Wherever a method is named below, the value is a machine-learned estimate of what it would give, not a calculation or measurement. Some random noise has been added.

The ML-estimated HSE06 value of the binding energy (positive = bound) for neutral pair from neutral constituents for Ta on Ge's site next to interstitial H in alpha-quartz GeO2 (P3121) is about 1.08 eV.
What does ML-estimated HSE06 give for the defect-pair binding energy (all species neutral, positive for attraction) of an extra nitrogen atom on the monolayer next to an empty Mo lattice site in single-layer MoSe2? 2.2 eV.
In this work, the pair binding energy (neutral defects, positive = bound) for W in an interstitial position neighboring Cr in an interstitial position in zincblende SiGe (ordered alloy) at the ML-estimated HSE06 level is 0.8 eV.
The ML-estimated HSE06 data give the binding energy (positive if they attract) (between neutral defects) for a hydrogen–sodium defect pair (H(F)–Na(Ca)) in calcium difluoride (CaF2) (Fm-3m) as 0.87 eV.
We consider a vacancy of Se next to Zr on Zn's site in zinc-blende ZnSe (F-43m), for which the ML-estimated HSE06 binding energy of the complex for neutral defects (> 0 is attractive) is 1.5 eV.
